CaRh3ScGe in P-6m2
functional: ML-r2SCAN meta-GGA
interband imaginary permittivity ε″ at 3 eV: 10.6

MgAs4O10 in Amm2
functional: ML-HSE06 hybrid DFT
birefringence: 0.133

Ni2BaF6 in P-31m, No. 162
functional: ML-r2SCAN+U
modulus of elasticity: 63 GPa

V2MnCo9 in P42/nnm
functional: ML-r2SCAN meta-GGA
interband imaginary permittivity ε″ at 1 eV: 53.1

PaRuMg in I4mm, No. 107
functional: ML-r2SCAN meta-GGA
66 component of the elastic stiffness tensor in Voigt notation: 48.3 GPa

ordered Cd0.5Zn0.5Si2 in P4_1, No. 76
functional: ML-HSEsol
estimated band gap including spin-orbit coupling: 1.03 eV

hexagonal WC(11-20) deposited on hexagonal MoS2(0001)
functional: ML-r2SCAN+rVV10
minimum interfacial distance: 2.45 Å

Ti2Cu2Zn in I4/mmm
functional: ML-r2SCAN meta-GGA
minimum Drude plasma frequency over polarization directions: 3.01 eV

Li12K2Se7 in P-3, No. 147
functional: ML-r2SCAN shifted to the HSE06 gap
Abbe value: 19.2

TiNb4C2S in P-6m2, No. 187
functional: ML-r2SCAN meta-GGA
interband imaginary permittivity ε″ at 3 eV: 15.1

BaPt4Ge2 in Pmmn
functional: ML-r2SCAN meta-GGA
DOS at EF: 0.415 per eV per atom

AlSr2PN4 in I-4, No. 82
functional: ML-HSE06, of the electrons alone, at long wavelengths
birefringence: 0.033